We used a machine-learned model to estimate what the named method would give for every value below; these are not calculations or measurements. Some random noise has been added.

Going by ML-estimated HSE06, the defect-pair binding energy (all species neutral, positive for attraction) for a vacancy on the Mo sublattice with Mg on the Mo sublattice as its nearest neighbour in MoS2 (P63/mmc) should be 0.38 eV.
This section concerns an extra Cl atom between lattice sites as a nearest neighbour of substitutional H on the Te site in ZnTe (F-43m), whose binding energy (cost of moving the two defects far apart, all species neutral) in ML-estimated HSE06 is about 3.3 eV.
The relaxed work of separation for the TiAl(101)/fluorite-type NiSi2(111) boundary decorated with a sheet density of 3.0e14 C atoms per cm² (remark: not checked against measurements), according to ML-estimated r2SCAN, is about 2.6 J/m2.
The entry for Pd occupying one Si site immediately neighbouring the Cu interstitial in Si records the ML-estimated HSE06 neutral binding energy (referenced to the two isolated neutral defects, positive if pairing is favoured) as about 1.9 eV.
Next is the O interstitial where TaAl3 meets Ge(110) (remark: an idealized interface), where ML-estimated r2SCAN puts the segregation energy (final minus initial energy as the dopant leaves the semiconductor interior for the best interface site) at -3.74 eV.
The value we adopt for the ML-estimated HSE06 pair stabilization energy (energy saved by combining two neutral defects into a neutral complex) of the first-neighbour pair formed by a single Sc atom replacing Si and interstitial Li in SiGe is 1.4 eV.
We report the ML-estimated r2SCAN dopant segregation energy (best interface site relative to the semiconductor interior, negative if the interface is preferred) for an extra Pd atom between lattice sites at the junction of W (bcc) and Ge(111) (remark: an idealized interface) as -1.43 eV.
Using ML-estimated HSE06, we find that the pair stabilization energy (energy saved by combining two neutral defects into a neutral complex) for one W atom in an interstitial position directly beside Bi on the C sublattice in SiC (P63mc) is 0.91 eV.
As for silicon containing the Cr_i defect attached to a vacancy with four P on neighbouring lattice sites (remark: all defects neutral), the binding energy of the added interstitial with ML-estimated HSE06 comes out at about 2.4 eV.
The table lists the ML-estimated r2SCAN minimum segregation energy (interface minus semiconductor interior, at the most favourable site) for Be substituting for Ge at the Ge(110) face beneath a layer of Mo3Si (remark: an idealized interface) as -0.87 eV.
Using ML-estimated HSE06, we find that the neutral binding energy (referenced to the two isolated neutral defects, positive if pairing is favoured) for a vacancy on the O sublattice as a nearest neighbour of interstitial Hf in wurtzite ZnO is 0.9 eV.
In the ML-estimated HSE06 description of a complex of one vacancy and one Sn and three Sb on adjoining lattice sites in germanium, the vacancy-dopant cluster binding energy (amount by which the neutral cluster lies below all its isolated neutral parts) is 4.8 eV.
Question: For a pair of adjacent defects in MoS2 (P63/mmc) comprising a single Ti interstitial and one Ta atom in an interstitial position (remark: all defects neutral), what is the defect-pair binding energy in ML-estimated HSE06? Answer: about 1.0 eV.
The short answer is that the ML-estimated HSE06 defect binding energy (pair and separate parts all uncharged, positive means bound) for the Pd_Hf substitutional defect adjacent to substitutional Mn on the Hf site in hafnon, HfSiO4 is about 1.37 eV.
